At the ML-r2SCAN+rVV10 with HSE06 band edges level, monolayer GaTe on HfN(100) (remark: this method failed a lab check) shows an electron barrier of 0.4 eV.
According to ML-r2SCAN+rVV10 with HSE06 band edges, the Rh(110)–PtTe2 monolayer interface (remark: this method failed a lab check) has an electron barrier of 1.0 eV.
At the ML-r2SCAN+rVV10 with HSE06 band edges level, the Ti2CCl2–WSSe monolayer (S side down) interface (remark: this method failed a lab check) shows an electron barrier of 0.7 eV.
According to ML-r2SCAN+rVV10 with HSE06 band edges, the graphite–BiOI monolayer interface (remark: this method failed a lab check) has an electron barrier of -0.1 eV.
At the ML-r2SCAN+rVV10 with HSE06 band edges level, the VS2–SnO monolayer interface (remark: this method failed a lab check) shows an electron barrier of 3.0 eV.
According to ML-r2SCAN+rVV10 with HSE06 band edges, the Rh(111)–MoSi2N4 monolayer interface (remark: this method failed a lab check) has an electron barrier of 0.7 eV.
According to ML-r2SCAN+rVV10 with HSE06 band edges, the Ag(100)–MoSi2N4 monolayer interface (remark: this method failed a lab check) has an electron barrier of 0.1 eV.
At the ML-r2SCAN+rVV10 with HSE06 band edges level, monolayer PtS2 on Al(111) (remark: this method failed a lab check) shows an electron barrier of 1.0 eV.
According to ML-r2SCAN+rVV10 with HSE06 band edges, the TiTe2–Bi2Te3 monolayer interface (remark: this method failed a lab check) has an electron barrier of -0.1 eV.
At the ML-r2SCAN+rVV10 with HSE06 band edges level, the Ni(111)–PtS2 monolayer interface (remark: this method failed a lab check) shows an electron barrier of 1.2 eV.
At the ML-r2SCAN+rVV10 with HSE06 band edges level, the Ru(10-10)–InSe monolayer interface (remark: this method failed a lab check) shows an electron barrier of 1.0 eV.
At the ML-r2SCAN+rVV10 with HSE06 band edges level, monolayer ZrNCl on TaC(100) (remark: this method failed a lab check) shows an electron barrier of 0.0 eV.
According to ML-r2SCAN+rVV10 with HSE06 band edges, monolayer TiS3 on Co(10-10) (remark: this method failed a lab check) has an electron barrier of 0.1 eV.
According to ML-r2SCAN+rVV10 with HSE06 band edges, the Td-WTe2–MoTe2 monolayer interface (remark: this method failed a lab check) has an electron barrier of 1.0 eV.
At the ML-r2SCAN+rVV10 with HSE06 band edges level, the AuAl2(111)–arsenene monolayer interface (remark: this method failed a lab check) shows an electron barrier of 0.6 eV.
According to ML-r2SCAN+rVV10 with HSE06 band edges, the HfSiS–MoSi2N4 monolayer interface (remark: this method failed a lab check) has an electron barrier of 1.2 eV.
According to ML-r2SCAN+rVV10 with HSE06 band edges, the Ta(110)–HfSe2 monolayer interface (remark: this method failed a lab check) has an electron barrier of 0.3 eV.
According to ML-r2SCAN+rVV10 with HSE06 band edges, the Au(100)–MoTe2 monolayer interface (remark: this method failed a lab check) has an electron barrier of 0.7 eV.
At the ML-r2SCAN+rVV10 with HSE06 band edges level, the In(001)–MoSe2 monolayer interface (remark: this method failed a lab check) shows an electron barrier of 0.5 eV.
At the ML-r2SCAN+rVV10 with HSE06 band edges level, the HfTe2–α-In2Se3 monolayer (tetrahedral In down) interface (remark: this method failed a lab check) shows an electron barrier of 0.9 eV.
At the ML-r2SCAN+rVV10 with HSE06 band edges level, the Tl(0001)–SnS2 monolayer interface (remark: this method failed a lab check) shows an electron barrier of 0.2 eV.
At the ML-r2SCAN+rVV10 with HSE06 band edges level, monolayer α-In2Se3 (tetrahedral In down) on IrTe2 (remark: this method failed a lab check) shows an electron barrier of 1.0 eV.
According to ML-r2SCAN+rVV10 with HSE06 band edges, the Ru(10-10)–WSi2N4 monolayer interface (remark: this method failed a lab check) has an electron barrier of 0.6 eV.
At the ML-r2SCAN+rVV10 with HSE06 band edges level, the graphite–phosphorene monolayer interface (remark: this method failed a lab check) shows an electron barrier of 0.7 eV.